AuPdP in P4/nmm was studied in ML-r2SCAN, where its room-temperature resistivity equals 28.0 micro-ohm cm.